Estimated by a model fitted to DFT

We ran estimated r2SCAN+rVV10 on cubic CoGa(110) grown on orthorhombic CuSe₂(101) and found that its W_sep is 1.57 J m⁻². When cubic Rb₂SnCl₆(100) grown on rhombohedral BaNiF₆(101̄0) is calculated with estimated r2SCAN+rVV10, the W_sep is 0.45 J m⁻². When rhombohedral Ba₂NF(101̄4) grown on cubic ZnGa₂O₄(100) is calculated with estimated r2SCAN+rVV10, the W_sep is 1.86 J m⁻². We ran estimated r2SCAN+rVV10 on I4/mcm Pt3Ge(101) on P-3m1 CaMg2Bi2(0001) (remark: this method failed a lab check: work of separation) and found that its W_sep is 1.82 J m⁻². We ran estimated r2SCAN+rVV10 on Pnma BiCuS2(001) on R-3m RbLuS2(10-14) and found that its W_sep is 0.45 J m⁻². When face-centered cubic Au(110) grown on cubic Mg₃NF₃(100) is calculated with estimated r2SCAN+rVV10 (remark: this method failed a lab check: work of separation), the W_sep is 1.26 J m⁻². When hexagonal Ti₂InN(0001) grown on monoclinic ZnAs₂(010) is calculated with estimated r2SCAN+rVV10 (remark: this method failed a lab check: work of separation), the W_sep is 2.91 J m⁻². When TiSi₂(001) [Fddd] grown on NaCl-type PaN(100) is calculated with estimated r2SCAN+rVV10, the W_sep is 2.44 J m⁻². When In(101) on Mo2B(101) (CuAl2 structure) is calculated with estimated r2SCAN+rVV10 (remark: this method has passed no lab check, and failed one on pairs that react), the W_sep is 2.69 J m⁻². When I4/mmm NbGa3(001) on Pm-3m Mg3NF3(100) is calculated with estimated r2SCAN+rVV10 (remark: this method failed a lab check: work of separation), the W_sep is 0.75 J m⁻². We ran estimated r2SCAN+rVV10 on α-Ga(001) grown on hexagonal Hf₅Ge₃(0001) and found that its W_sep is 3.27 J m⁻². We ran estimated r2SCAN+rVV10 on rock-salt ThGe(100) grown on zircon-type HfSiO₄(110) (remark: this method failed a lab check: work of separation) and found that its W_sep is 0.86 J m⁻². When the CaTiO₃(001) (orthorhombic perovskite structure)–Pd(111) interface is calculated with estimated r2SCAN+rVV10 (remark: this method failed a lab check: a work of adhesion's change between two substrates), the W_sep is 1.18 J m⁻². When face-centered cubic Pt(111) grown on orthorhombic CaZrO₃(100) is calculated with estimated r2SCAN+rVV10 (remark: this method failed a lab check: work of separation), the W_sep is 1.69 J m⁻². We ran estimated r2SCAN+rVV10 on cubic CoAl(110) grown on tetragonal LaCuOSe(102) (remark: this method failed a lab check: work of separation) and found that its W_sep is 1.28 J m⁻². We ran estimated r2SCAN+rVV10 on P3m1 CuScS2(11-20) on F-43m NbRuSb(100) and found that its W_sep is 1.88 J m⁻².